Surrogate-model predictions

| Compound | Case | Method | Binding energy E$_b$ (energy released on pairing) for neutral pair from neutral constituents [eV] |
|---|---|---|---|
| rutile SnO$_2$ | O vacancy paired with Mg replacing Sn | estimated DFT-HSE06 | 5.06 |